trigonal MgSiTeO6 (space group P312) by ML-DFT-r2SCAN => max. energy harvesting FoM 0.60 GPa
orthorhombic NaLiAl3SbTe4 (space group Imm2) by ML-r²SCAN+rVV10 and r²SCAN => max. energy harvesting FoM 0.16 GPa
CaSn3O4 (space group P-62c) by ML-DFT-r2SCAN => max. energy harvesting FoM 1.59 GPa
PbTiO4 (space group I41md) by ML-DFT-r2SCAN => max. energy harvesting FoM 0.71 GPa